# Approximate values from a learned model for materials that may not exist

Q: What does ML-r2SCAN meta-GGA give for ABW-type LiZnPO4·H2O (remark: without LO-TO splitting)?
A: The highest phonon wavenumber at q = 0 (without LO–TO splitting) is 3709 cm^-1.

Q: What does ML-r2SCAN meta-GGA give for the amorphous SiO2/HfO2 interface modified by an oxide layer of 75 at.% Ti and 25 at.% Th on a cation basis (remark: a learned potential made the glass; this method failed a lab check; the HfO2 is largely crystalline)?
A: The threshold voltage shift is -0.14 V.

Q: What does ML-r2SCAN+rVV10 with HSE06 band edges give for a Mo(110)/K-terminated KMgF3(001) stack?
A: The n-type SBH is 5.2 eV.

Task: estimate the ML-r2SCAN with HSE06 band edges result for GaN(000-1) covered by ZrMo2 (remark: this method failed a lab check).
Answer: n-type SBH 0.5 eV

Task: estimate the ML-r2SCAN with HSE06 band edges result for Ba on Li's site in LiBeP (P4/nmm) (remark: further charges may be stable).
Answer: transition level ε(+1/0) measured from the VBM 1.8 eV

Q: What does ML-HSE06 + SOC give for the interface of ZnS0.25Se0.6875Te0.0625 with GaAs0.625P0.1875Sb0.1875, pseudomorphic on Ge(110) (remark: this method failed a lab check)?
A: The VBM of ZnS0.25Se0.6875Te0.0625 relative to GaAs0.625P0.1875Sb0.1875 is -1.1 eV.

Task: estimate the ML-r2SCAN+rVV10 with HSE06 band edges result for F on Se's site in Ca3SeS2 (Immm) (in the growth that favours it most) (remark: further charges may be stable).
Answer: formation energy ΔE_f with the Fermi level at the center of the bandgap -0.2 eV

Task: estimate the ML-r2SCAN+U result for Sr3Mo2O7 (Cc) (remark: without LO-TO splitting).
Answer: highest phonon wavenumber at q = 0 (without LO–TO splitting) 750 cm^-1